Machine-learning estimates, not calculations

ML-r²SCAN+rVV10 run on In(001) (I4/mmm) on a MgSe(100) (Fm-3m) substrate (remark: this method failed a lab check: work of separation) finished: work of separation = 0.44 J/m²